Estimates for ideal, clean interfaces

| formula | theory | remark | interface separation energy [J/m2] |
|---|---|---|---|
| In(101) on SiO2(001) (I-42d) | estimated r2SCAN+rVV10 | this method failed a lab check: work of separation | 1.26 |
| Fd-3m Ca2Nb2O7(110) on I-42m Cu2ZnGeS4(110) | estimated r2SCAN+rVV10 | - | 0.44 |
| TbAs(100) on VB2(10-12) | estimated r2SCAN+rVV10 | - | 2.52 |
| P-3m1 SiTe2(0001) on P43212 ZnP2(001) | estimated r2SCAN+rVV10 | this method failed a lab check: work of separation | 0.45 |